All values below are estimates from a machine-learned model of what the named method would give, not calculations or measurements. Some random noise has been added.

The solute segregation energy (energy with the dopant at its preferred interface site less that with it in the semiconductor) that ML-predicted r²SCAN assigns to a single Zn atom replacing Si at an interface site in the Mo/SiGe(110) stack (remark: an idealized interface) is -1.1 eV.
Evaluating the best-site segregation energy for S occupying one Si site at the interface of Si(001) with an overlayer of Nb₃Rh (relaxed from COD 1538197) (remark: an idealized interface) with ML-predicted r²SCAN gives -1.9 eV.
[ML-predicted r²SCAN] The interface segregation energy for interstitial O at the interface of Si(001) with an overlayer of Re₂P (remark: an idealized interface) is -1.2 eV.
Checked the ML-predicted r²SCAN minimum segregation energy (interface minus semiconductor interior, at the most favourable site) for one Ge atom in place of a host Si atom at the plane of contact between CuAl and Si(111) (remark: an idealized interface) and got 0.2 eV.
The segregation energy (best interface site versus semiconductor bulk, negative values favour pile-up) for substitutional Zn on the Si site at the interface of VGe₂ on SiGe(001) (remark: an idealized interface), according to ML-predicted r²SCAN, is about -0.92 eV.
The ML-predicted r²SCAN data give the segregation energy (minimum dopant energy over interface sites minus its energy within the semiconductor) for the Zr₀.₉Y₀.₁O₁.₉₅/Si(001) interface with In occupying one Si site (remark: an idealized interface; a learned potential made the glass) as 0.01 eV.
Density functional theory with ML-predicted r²SCAN puts the segregation energy per dopant atom for the Ge-on-Si substitution at the boundary between Si(001) and a film of PtIn₂ (remark: an idealized interface) at about 0.1 eV.
The segregation energy (dopant energy at the best interface site minus that inside the semiconductor) for substitutional Bi on the Si site at the interface of Si(001) with an overlayer of MoN (remark: an idealized interface), according to ML-predicted r²SCAN, is -0.84 eV.
With exchange and correlation described by ML-predicted r²SCAN, the bulk-to-interface segregation energy for Sc at an interstitial site at the buried interface of Hf-covered Si(110) (remark: an idealized interface) is -2.3 eV.
The predicted interfacial segregation energy (energy at the preferred interface site, taking the semiconductor interior as zero) for a single F interstitial at the buried interface of Zr₅Ge₃-covered SiGe(110) (remark: an idealized interface), using ML-predicted r²SCAN, is about -1.4 eV.
The ML-predicted r²SCAN result for the interfacial segregation energy (energy at the preferred interface site, taking the semiconductor interior as zero) of the F interstitial at the junction of La and Si(111) (remark: an idealized interface) is -3.99 eV.
Going by ML-predicted r²SCAN, the segregation energy (dopant energy at the best interface site minus that inside the semiconductor) for Zn at an interstitial site at the boundary between Si(111) and a film of PdGe (MnP type) (remark: an idealized interface) should be -2.1 eV.
According to ML-predicted r²SCAN, the segregation energy (minimum dopant energy over interface sites minus its energy within the semiconductor) for Te on a host lattice site at the junction of CoSi (FeSi type) and Si(111) (remark: an idealized interface) equals -1.92 eV.
Here the dopant segregation energy for an interstitial H atom at the boundary between Si(001) and a film of TaYO₄ (remark: an idealized interface; a learned potential made the glass) is given by ML-predicted r²SCAN as -0.88 eV.
Entry for the N-on-Si substitution located at the Si(110)/Mg (hcp) boundary (remark: an idealized interface): ML-predicted r²SCAN minimum segregation energy (interface minus semiconductor interior, at the most favourable site) = about -2.7 eV.
According to ML-predicted r²SCAN, the interface segregation energy (referenced to the dopant inside the semiconductor, negative if the best interface site attracts it) for the C_i defect at the plane of contact between PdGe and Si(001) (remark: an idealized interface) equals -1.2 eV.
